Machine-learned estimates follow: all values approximate what the named method would give, and none is a calculation or measurement. Some random noise has been added.

For reference, the ML-estimated r2SCAN work of adhesion (energy per area to part the interface into relaxed surfaces, leaving the impurity where the energy is lower) for an overlayer of Pt(001) on rutile-type IrO2(100) with Cr at a coverage of 2/3 ML at the buried interface (remark: not checked against measurements) is 2.6 J/m².
[ML-estimated r2SCAN] The interfacial segregation energy for an interface between Hf and Ge(110) containing interstitial Zr (remark: an idealized interface) is about -2.5 eV.
For the defect formed when the O monovacancy captures interstitial C in HfO2 (Pca21), the binding energy (energy released when two neutral defects form a neutral pair) at the ML-estimated HSE06 level of theory is 4.0 eV.
The ML-estimated r2SCAN value of the film-substrate work of separation (including relaxation, with the impurity remaining on the surface where it is more stable) for the Au(111)/Re-ended ReB2(0001) (rhenium diboride structure) stack with Si at a dose of 5.9e14 cm^-2 between the layers (remark: not checked against measurements) is 2.4 J/m2.
The ML-estimated HSE06 result for the defect binding energy (pair and separate parts all uncharged, positive means bound) of the Cu_i defect and an interstitial Li atom side by side in silicon is 0.6 eV.
The ML-estimated r2SCAN result for the relaxed work of separation of an interface holding Cl at a coverage of 1.42 ML between Y(0001) and ZrO2(001) (tetragonal zirconia structure) (remark: not checked against measurements) is about 0.93 J/m2.
For reference, the ML-estimated r2SCAN dopant segregation energy (best interface site relative to the semiconductor interior, negative if the interface is preferred) for an interstitial Ag atom at the Si(111) face beneath a layer of K (remark: an idealized interface) is -2.8 eV.
Modelling Mg occupying one Ga site next to the P vacancy in zinc-blende GaP with ML-estimated HSE06, one finds that the complex binding energy (sum of the two neutral formation energies minus that of the neutral pair) is 3.1 eV.
At the ML-estimated r2SCAN+rVV10 level, the relaxed work of separation (cost per unit area of detaching the film, with the impurity on the more favourable face) for the interface between Mo(110) and Nb2O5(111) (B-type pentoxide structure) containing P at 3/4 monolayer coverage (remark: this method failed a lab check: a work of adhesion's change between two substrates) is 0.6 J/m2.
Within the ML-estimated HSE06 approximation, the pairing energy (isolated neutral defects minus neutral pair, positive if bound) for Li on a host lattice site paired with a substitutional Si atom at nearest-neighbour distance in Ge (Fd-3m) takes the value about 0.19 eV.
The ML-estimated r2SCAN+rVV10 result for the relaxed work of separation (cost per unit area of detaching the film, with the impurity on the more favourable face) of Ti-ended Mn5Si3-type Ti5Si3(10-11) coated with Ir(111), with 1.1e15 atoms/cm² of S at the boundary (remark: this method has passed no lab check, and failed one on pairs that react) is 1.3 J/m2.
ML-estimated HSE06 puts the neutral-pair binding energy (positive when the pair is more stable than its separate neutral parts) for P substituting for O with B substituting for Zn as its nearest neighbour in wurtzite ZnO at 1.64 eV.
When Te at a site normally held by O paired with the Ta interstitial at nearest-neighbour distance in InGaZnO4 (P2/m) is treated with ML-estimated HSE06, the pairing energy (isolated neutral defects minus neutral pair, positive if bound) is -0.52 eV.
ML-estimated HSE06 attachment energy (one extra neutral interstitial joining a neutral cluster, positive if bound) for the H interstitial attached to a single B3V defect in germanium: 3.0 eV.
In this work, the binding energy (cost of moving the two defects far apart, all species neutral) for the first-neighbour pair formed by a single P atom replacing Ca and the Co_i defect in CaF2 at the ML-estimated HSE06 level is 3.5 eV.
